These calculated values have been blurred a little, so none is exact

At the approximate HSE06 level, a vacancy on the gallium site beside an aluminum atom occupying a gallium site in wurtzite GaN (space group P63mc) shows a 0/-1 thermodynamic level (from VBM) of 1.32 eV.
At the approximate HSE06 level, Al replacing a Si atom next to a Si_Hf substitution in HfSiO4 (space group I41/amd) (remark: Al_Si–Si_Hf can rearrange into a lower defect) shows an equilibrium binding energy at mid-gap of 0.75 eV.
According to approximate HSE06, the Mg_Zr-Ta_Zr complex in monoclinic ZrO2 (remark: the host may rearrange around Mg_Zr–Ta_Zr(+1)) has an energy gain upon Mg_Zr(0) + Ta_Zr(+1) → Mg_Zr–Ta_Zr(+1) of 0.15 eV.
According to approximate HSE06, the Sb_Si-Se_Si complex in diamond cubic Si (space group Fd-3m) has a location of ε(+1/0) above the valence band edge of 0.58 eV.
At the approximate HSE06 level, Ge in place of one Si atom next to a P_Si substitution in 4H-SiC shows a pair binding energy for a Fermi level at mid-gap of 0.13 eV.
According to approximate r2SCAN, vacancy-mediated Ti_Cu (V_Cu partner) in Cu (fcc) has a hopping barrier for long-range diffusion (in all three dimensions) of 0.49 eV.
According to approximate HSE06, Mg at a Ga site next to S replacing an O atom in β-Ga2O3 (remark: Mg_Ga–S_O(+5) has rearranged away from the named sites; Mg_Ga–S_O(+5) may not be converged) has a transition level above valence band (+5/+3) of 1.35 eV.
According to approximate r2SCAN, Au atom at an interstitial site, q = -1 in SiGe (ordered zinc-blende) has a kinetic barrier to long-range diffusion (in all three dimensions) of 0.38 eV.
At the approximate HSE06 level, a Mg_B substitution in h-BN (space group P63/mmc) shows a +1/0 thermodynamic level (from VBM) of 0.88 eV.
According to approximate HSE06, the interstitial Mg atom [+2] in TiO2 (space group I41/amd) (anatase) has a migration barrier (in all three dimensions) of 0.71 eV.
At the approximate HSE06 level, interstitially diffusing As carrying total charge +5 in GeO2 (space group P42/mnm) (rutile) shows a diffusion barrier (along [1 0 0]) of 1 eV.
At the approximate HSE06 level, Sc substituting for Hf beside Ba in place of one Hf atom in m-HfO2 (remark: the host may rearrange around Ba_Hf–Sc_Hf(-1); the host may rearrange around Ba_Hf(0)) shows a defect-pair binding energy for Ba_Hf(0) + Sc_Hf(-1) → Ba_Hf–Sc_Hf(-1) of 0.69 eV.
According to approximate r2SCAN, Ru migration by the interstitial mechanism in ZnO (space group P63mc) (wurtzite, charge +2) (remark: At the highest saddle the closed shell isn't the lowest electronic state; If the spin changes on the way, to 4 unpaired electrons, the barrier in r2SCAN in the smaller cell could be as low as 1.13 eV; If the spin changes on the way, to 2 unpaired electrons, the barrier in r2SCAN could be as low as 1.01 eV; If the spin changes on the way, to 2 unpaired electrons, the barrier in HSE06 could be as low as 1.35 eV) has a long-range migration barrier (within the (0 0 1) plane) of 1.67 eV.
According to approximate HSE06, the F-on-O substitution adjacent to a single Ga atom replacing Al in corundum (Al2O3) has a E_C − ε(+1/-1) of 1.78 eV.
At the approximate HSE06 level, a nearest-neighbor pair of fluorine at an oxygen site and boron on the beryllium site in wurtzite BeO (space group P63mc) (remark: B_Be–F_O can rearrange into a lower defect) shows a pair binding energy (B_Be(-1) + F_O(-1) → B_Be–F_O(-2)) of 2.46 eV.
According to approximate HSE06, the first-neighbour pair formed by an extra H atom between lattice sites and a single Te atom replacing Sb in zinc-blende GaSb (space group F-43m) (remark: the host may rearrange around Te_Sb–H_i(0); the host may rearrange around H_i(-1)) has a complex binding energy with E_F at the conduction band's bottom of 0.58 eV.
At the approximate HSE06 level, a single C atom replacing Si in the first coordination shell of B occupying one Si site in β-Si3N4 shows a binding energy (positive if they attract) (Fermi level at the valence band's top) of 0.61 eV.
At the approximate HSE06 level, Mg at a site normally held by Ga in the first coordination shell of O on the As sublattice in zinc-blende GaAs shows a binding energy with the Fermi level at the valence band's top of 1.39 eV.
According to approximate HSE06, the N_O-V_Mg complex in MgO (space group Fm-3m) (remark: N_O–v_Mg(+5) may not be converged; N_O–v_Mg(+3) can rearrange into a lower defect; N_O–v_Mg can rearrange into a lower defect) has a +5/+3 level relative to the VBM of 0.2 eV.
At the approximate HSE06 level, one Si atom in place of a host Hf atom in the first coordination shell of the N-on-O substitution in Hf0.5Zr0.5O2 in hafnia's polar orthorhombic form, with Hf and Zr in alternate (001) planes (remark: N_O–Si_Hf(+4) has rearranged away from the named sites) shows a +4/+3 level relative to the VBM of 1.83 eV.
At the approximate HSE06 level, the +1 state of Cu_int in ZrSiO4 (zircon-type) shows a migration barrier (along [0 0 1]) of 0.33 eV.
According to approximate HSE06, a complex of a missing Cd atom and a Cd vacancy in zinc-blende CdTe (space group F-43m) (remark: v_Cd–v_Cd can rearrange into a lower defect) has a thermodynamic charge transition level (-2/-3) from the valence band of 1.79 eV.
According to approximate HSE06, the 1NN complex of F substituting for S with Re occupying one Mo site in 2H-MoS2 (space group P63/mmc) has a position of the 0/-1 level above the VBM of 1.26 eV.
According to approximate HSE06, a complex of Mg substituting for Ga and a vacancy on the P site in 3C-GaP (remark: v_P can rearrange into a lower defect) has a defect-pair binding energy for Mg_Ga(-1) + v_P(-1) → Mg_Ga–v_P(-2) of 0.2 eV.